Estimates from a network trained on simulations for possibly hypothetical materials.

[ML-r2SCAN+rVV10] a-(B2O3)0.444(SiO2)0.519(P2O5)0.037 (remark: a learned potential made the glass): Young's modulus = 35.3 GPa